Estimates, from a fitted model

For each compound: ML-estimated Debye temperature Θ_D [K]; ML-estimated coefficient of thermal expansion [10⁻⁶/K]; ML-estimated average atomic volume [Å³]; ML-estimated formation enthalpy [eV atom⁻¹]; ML-estimated thermal conductivity [W/(m K)]
GdTlAu4: 150, 15, 20.0, -0.45, 17.3
Mg3Zn3Sb2P2: 290, 16, 21.4, -0.45, 2.06
Nb0.38Mn2.62: 420, 16, 13.04, -0.09, 10.1
OsTi2Mo: 370, 7.6, 15.29, -0.41, 54
CeRu3.6Co0.4Sb12: 270, 11, 23.3, -0.34, 2.03
GdNi6As6: 320, 13, 14.95, -0.51, 10.4
MoGeIr: 340, 8, 14.72, -0.27, 6.6
BaZnSb2: 220, 16, 30.2, -0.70, 1.32
ClO: 150, 45, 21.2, -0.15, 2.28
NiVCoRuFe: 440, 11, 12.09, -0.15, 25.8
K2Ti2Sb2O: 190, 21, 24.3, -1.23, 1.79
Ni7Ge3: 370, 14, 11.69, -0.29, 15.9
PtSb1.53Sn0.47: 250, 10, 22.6, -0.50, 3.18
Ta4Te16Pt3: 160, 13, 26.5, -0.36, 7.2
Sr2W0.65CuTe0.35O6 [I4/m, No. 87]: 380, 11, 12.46, -2.39, 2.30
SrAs6Ni10: 330, 14, 13.94, -0.43, 8.9
CaP2C: 260, 14, 23.0, -0.29, 5.7
Ca3Fe2O6 [R-3c, No. 167]: 470, 12, 12.33, -2.60, 4.40
ZrMgW2: 290, 7.0, 18.35, 0.00, 25.7
HoAuAl: 250, 12, 20.3, -0.82, 15.0
SrPtIn3: 200, 16, 24.5, -0.64, 26.7
Na3AlAs2: 270, 25, 24.2, -0.63, 1.67
SrCdGeSe4: 200, 13, 27.6, -1.02, 0.80
SrSe6: 170, 21, 28.0, -0.59, 0.83
Ba8Sb4H2S: 170, 18, 35.5, -1.22, 0.93
MnPd2Al: 280, 14, 14.63, -0.67, 39.7
Zr0.25Hf0.75As1.4Se0.5: 320, 11, 19.35, -1.05, 3.27
CuIr2Te3.97Se0.03: 160, 10, 23.1, -0.28, 4.36
NaNiAs: 260, 25, 18.18, -0.41, 9.1
YH4Ga4 [P42/nmc]: 390, 17, 12.72, -0.27, 8.6
YGePd2: 230, 15, 17.78, -0.93, 8.4
Ba2Al: 140, 20, 43.1, -0.15, 1.61